{"compound": "BrN₄Rb", "space_group": "Pnma, no. 62", "method": "ML-r²SCAN", "electron effective mass [electron masses]": 2.2}
{"compound": "CdSn₄Te₆Zn", "space_group": "P1̄, no. 2", "method": "ML-r2SCAN+rVV10", "electron effective mass [electron masses]": 0.3}